Q: What does ML-r2SCAN meta-GGA give for the (001) surface of BaSr7Sn8O16 (space group P4/ncc)?
A: The tensile surface stress averaged over directions is 0.38 N/m.

Q: What does ML-r2SCAN meta-GGA give for a (1 0 0)-oriented orthorhombic La2InSi2 surface (space group Pbam, No. 55)?
A: The tensile surface stress averaged over directions is 0.62 N/m.

Task: estimate the ML-r2SCAN meta-GGA result for the (102) surface of ScAsS (space group Pnma).
Answer: tensile surface stress averaged over directions 1.12 N/m

Task: estimate the ML-r2SCAN+U result for a (-1 2 1)-oriented triclinic Ba3MgRu6O16 surface (space group P-1, No. 2).
Answer: tensile surface stress averaged over directions 0.40 N/m

Q: What does ML-r2SCAN meta-GGA give for the (010) surface of Nd4Co3O10 (space group P21/c)?
A: The tensile surface stress averaged over directions is 1.08 N/m.

Q: What does ML-r2SCAN meta-GGA give for the (113) surface of Y2Lu2FeB14 (space group P-4m2)?
A: The tensile surface stress averaged over directions is 1.64 N/m.

Q: What does ML-r2SCAN+rVV10 give for a (1 1 -1)-oriented triclinic Zn6Cd5Hg4Se15 surface (space group P-1, No. 2)?
A: The tensile surface stress averaged over directions is 0.28 N/m.

Q: What does ML-r2SCAN+rVV10 give for a (0 0 1)-oriented monoclinic BiNiIn2S6 surface (space group P2_1/m, No. 11)?
A: The tensile surface stress averaged over directions is 0.36 N/m.

Task: estimate the ML-r2SCAN meta-GGA result for a (0 0 1)-oriented orthorhombic strontium hafnate surface (space group Pnma, No. 62).
Answer: tensile surface stress averaged over directions 1.64 N/m

Task: estimate the ML-r2SCAN meta-GGA result for the (100) surface of CaPtSb (space group F-43m).
Answer: tensile surface stress averaged over directions 0.30 N/m

Q: What does ML-r2SCAN meta-GGA give for a (1 1 0)-oriented orthorhombic Mg7W4Au surface (space group Imma, No. 74)?
A: The tensile surface stress averaged over directions is 1.22 N/m.

Task: estimate the ML-r2SCAN meta-GGA result for a (10-10)-oriented hexagonal SrMg4Cu surface (space group P-62m, No. 189).
Answer: tensile surface stress averaged over directions 0.36 N/m